- C$_{14}$H$_{22}$CoN$_{4}$O$_{10}$ (P$\bar{1}$): ML-r2SCAN+rVV10 hole eff. mass 23.5 mₑ
- MnCaNa$_{2}$Br$_{6}$ (R3): ML-r2SCAN+U hole eff. mass 7.2 mₑ
- N$_{8}$H$_{6}$O$_{5}$Zn (Pca2$_{1}$): ML-r2SCAN+rVV10 hole eff. mass 9.8 mₑ
- HfTe2Br5 (C2/m): ML-HSE06 with spin-orbit coupling where it matters, averaged at 300 K avg. m$_{h}$* at the HSE06 level 1.65 mₑ
- CdSHI (Pm$\bar{3}$): ML-r2SCAN+rVV10 hole eff. mass 1.04 mₑ
- ScCl$_{3}$ (P6$_{3}$/m): ML-r2SCAN+rVV10 hole eff. mass 2.51 mₑ
- PuBr$_{2}$F$_{2}$ (P$\bar{1}$): ML-r2SCAN+rVV10 hole eff. mass 3.03 mₑ
- FrAsS3 (Immm): ML-HSE06 with spin-orbit coupling where it matters, averaged at 300 K, over all directions avg. m$_{h}$* at the HSE06 level 1.53 mₑ